Surrogate-model predictions

At the ML-predicted HSE06 level, a nearest-neighbor pair of Sr in place of one W atom and Li substituting for W in bulk 2H-WS2 (remark: shallow levels aren't counted) shows a charge transition level (-1/-2) below the conduction band minimum of 0.44 eV.
According to ML-HSE06, Cl substituting for O paired with a single Mo atom replacing Ga at nearest-neighbour distance in β-Ga2O3 has a neutral complex dissociation energy of 0.02 eV.
At the ML-estimated HSE06 level, As on the Ga site paired with substitutional Sn on the Ga sublattice in zinc-blende GaAs shows a fixed-charge binding energy for As_Ga(+1) + Sn_Ga(+1) → As_Ga–Sn_Ga(+2) of -0.25 eV.
At the ML-predicted HSE06 level, a complex of carbon at a nitrogen site and a sodium atom occupying a gallium site in wurtzite GaN shows a binding energy at E_F = the valence band's top of 4.97 eV.
At the estimated HSE06 level, the Br_O-C_O complex in anatase TiO2 (remark: shallow levels aren't counted) shows a ε(+7/+5) referenced to the valence band edge of 2.34 eV.
According to ML-estimated HSE06, one P atom in place of a host Hf atom next to substitutional C on the O site in monoclinic HfO2 has a binding energy (positive if they attract) (C_O(+4) + P_Hf(+1) → C_O–P_Hf(+5)) of 1.75 eV.
According to ML-hybrid DFT (HSE06), Nb on Ga's site next to interstitial vanadium (V, which isn't a vacancy) in InGaZnO4 [P2/m] (an ordered alloy) has an E_b ((Nb_Ga–vanadiumᵢ)⁵⁺ from Nb_Ga²⁺ + vanadiumᵢ³⁺, positive means attraction) of -1.45 eV.
At the ML-estimated HSE06 level, the nearest-neighbour configuration of the Cu_i defect and an interstitial O atom in zinc-blende ZnS shows a pair binding energy at total charge +2 of 0.39 eV.
According to ML-predicted HSE06, a nearest-neighbor pair of a Cl_C substitution and chlorine on the carbon site in 4H-SiC (remark: shallow levels aren't counted) has a 0/-1 ionization level above the VBM of 3.05 eV.
According to estimated HSE06, substitutional N on the O site in the first coordination shell of N on the O sublattice in antiferrodistortive SrTiO3 has a binding energy associated with N_O(+4) + N_O(+4) → N_O–N_O(+8) of 0.84 eV.
According to ML-estimated HSE06, a complex of substitutional Be on the In site and C substituting for P at nearest-neighbour separation in zinc-blende InP has a binding energy when E_F lies at the conduction band's bottom of -0.63 eV.
According to ML-predicted HSE06, the Fe-on-Zr substitution in the first coordination shell of substitutional Se on the O site in monoclinic ZrO2 has a fixed-charge binding energy (q = +5) of 0.5 eV.
At the ML-estimated r2SCAN level, Ru migration by the interstitial mechanism in Cu2O [Pn-3m] (cuprite, charge +4) shows a hopping barrier for long-range diffusion of 1.19 eV.
At the ML-HSE06 level, Hf on Si's site next to Se on O's site in alpha-quartz SiO2 [P3221] shows a binding energy (positive if they attract) (between neutral defects) of 0.08 eV.
According to ML-estimated r2SCAN, the +3 state of Bi interstitial in wurtzite BeO has an activation energy for migration of 2.14 eV.
At the ML-predicted HSE06 level, I on interstitial sites [+3] in SnO [P4/nmm] (tetragonal) shows a migration barrier of 1.04 eV.
According to ML-estimated HSE06, Sb_int with charge -1 in rutile GeO2 has a migration enthalpy of 0.94 eV.
At the ML-predicted HSE06 level, phosphorus on the yttrium site next to zinc replacing an yttrium atom in bixbyite Y2O3 (remark: shallow levels aren't counted) shows a +2/+1 level, VBM-referenced of 0.82 eV.
According to surrogate HSE06, S on the As sublattice directly beside the Ca_B substitutional defect in zinc-blende BAs (remark: shallow levels aren't counted) has a ε(+1/0) above the valence band maximum of 0.11 eV.
According to estimated HSE06, Fe on Hf's site next to Sb on Hf's site in HfZrO4 [Pc] (an ordered alloy) (remark: shallow levels aren't counted) has a 0/-1 ionization level above the VBM of 3.12 eV.
According to surrogate r2SCAN, Hf(i), q = +4 in LiTaO3 [R3c] (rhombohedral) has a diffusion barrier of 3.49 eV.
According to ML-estimated r2SCAN, interstitial Be in charge state +2 in BN [F-43m] (zinc-blende) has a migration energy of 1.72 eV.
At the estimated HSE06 level, the Ca_Si-F_O complex in sinoite (Si2N2O) (remark: shallow levels aren't counted) shows a transition level above valence band (0/-1) of 1.49 eV.
According to ML-predicted r2SCAN, interstitially diffusing W in the +1 charge state in MoS2 (bulk 2H) has a long-range migration barrier of 1.3 eV.